{"formula": "In0.5Ga0.5P/Al0.5In0.5As heterojunction on a (001) InP substrate", "xc": "ML-HSE06 + spin-orbit coupling", "remark": "this method failed a lab check", "VBO (first layer relative to the second layer) [eV]": 0.01}
{"formula": "Ge/In0.5Al0.5As0.3125P0.6875 heterojunction on a (001) GaAs substrate", "xc": "ML-HSE06 + spin-orbit coupling", "remark": "this method failed a lab check", "VBO (first layer relative to the second layer) [eV]": 1.07}
{"formula": "Zn0.4375Cd0.5Mg0.0625S0.125Te0.875/In0.9375Al0.0625As heterojunction on a (001) ZnTe substrate", "xc": "ML-HSE06 + spin-orbit coupling", "remark": "this method failed a lab check", "VBO (first layer relative to the second layer) [eV]": -0.06}
{"formula": "ZnSe/Cd0.3125Mg0.6875Se on GaSb(110)", "xc": "ML-HSE06 + spin-orbit coupling", "remark": "this method failed a lab check", "VBO (first layer relative to the second layer) [eV]": 0.70}